Neural-network predictions for known or invented materials (not first-principles results):

Co2MnFeSe4 in I-4 / ML-HSE06 / estimated band-gap energy: 1.87 eV
KTlMg2O4 in P-1, #2 / ML-HSE06 / estimated band-gap energy: 2.81 eV
Sr4ScMoO8 in P2/m, #10 / ML-HSE06 / estimated band-gap energy: 1.26 eV
Ta2O3(SO4)2 in Pmm2, #25 / ML-HSE06 / estimated band-gap energy: 4.45 eV
YbLu3CuS6 in P1, #1 / ML-HSE06 / estimated band-gap energy: 1.43 eV
CsNaS in P4/nmm / ML-evGW0 / estimated band-gap energy: 4.69 eV
AsOS2 in C2/c / ML-HSE06 / estimated band-gap energy: 2.86 eV
ZnBe3Se4 in P-43m, #215 / ML-HSE06 / estimated band-gap energy: 3.62 eV
ZrAl3Co5Sn3Ge3 in P3m1, #156 / ML-HSE06 / estimated band-gap energy: 0.00 eV
Hg2CdTe2S in I-4m2, #119 / ML-HSE06 / estimated band-gap energy: 0.44 eV
Al2TeS2 in R3m, #160 / ML-HSE06+D3 / estimated band-gap energy: 2.27 eV
Pm2InTe in C2/m / ML-HSE06 (remark: 4f levels left out) / estimated band-gap energy: 0.00 eV
Tl3Ga2B3Sb2Te11 in P-1, #2 / ML-HSE06 / estimated band-gap energy: 1.45 eV
ordered K0.25Na0.75AcTeO in P4/nmm, #129 / ML-HSE06 / estimated band-gap energy: 2.84 eV
TlBa6Y2Ta3O18 in C2/m / ML-HSE06 / estimated band-gap energy: 4.44 eV
NiMnAl2O6 in R3, #146 / ML-HSE06 / estimated band-gap energy: 3.44 eV
HfSc4InAu3S11 in P-1, #2 / ML-HSE06 / estimated band-gap energy: 1.75 eV
CaAgAs in Pnma, #62 / an ML model of an optimally tuned hybrid with spin-orbit coupling / estimated band-gap energy: 0.47 eV
Sr9Ge3As2N4 in P6mm, #183 / ML-HSE06 / estimated band-gap energy: 0.56 eV
RbSH·H2O in Cmc21 / ML-HSE06 / estimated band-gap energy: 4.82 eV
Rb2ThH6 in P-62m, #189 / ML-GW (G₀W₀@r²SCAN) / estimated band-gap energy: 4.87 eV
BaAgNbS4 in P21/m, #11 / ML-HSE06 / estimated band-gap energy: 2.67 eV
Na16Sr2Mg9NF35 in P4bm, #100 / ML-HSE06 / estimated band-gap energy: 3.50 eV
Ba3PO2N2F in C2/c / ML-HSE06 / estimated band-gap energy: 4.14 eV
Sr3In6S8O4 in I-4m2, #119 / ML-GW (G₀W₀@r²SCAN) / estimated band-gap energy: 2.91 eV
FeTiAsO6 in P-31c, #163 / ML-HSE06 / estimated band-gap energy: 3.27 eV
SrPd4As6 in C2/c / ML-HSE06 / estimated band-gap energy: 0.03 eV
ordered Ra2SrHf2.5Ti0.5O9 in P-3m1, #164 / ML-DD-r²SCANH with spin-orbit coupling / estimated band-gap energy: 5.05 eV
PbSr2(O2)3 in P-1 / ML-HSE06 / estimated band-gap energy: 2.76 eV
Pr2Zr2O7 pyrochlore / ML-GW (G₀W₀@r²SCAN) (remark: 4f levels left out) / estimated band-gap energy: 5.79 eV
InAs3O9 in Cc, #9 / ML-HSE06 / estimated band-gap energy: 4.57 eV
CsKRbAl3F12 in R-3m / ML-HSE06 / estimated band-gap energy: 9.46 eV